Machine-learning estimates, not calculations

compound, method, W_sep [J/m²]
Al(110)/hexagonal NbN(10-12) stack, estimated r2SCAN+rVV10, 3.56
P63/mmc Pt2Si3(0001) on Imm2 Cu2GeTe3(010), estimated r2SCAN+rVV10, 1.07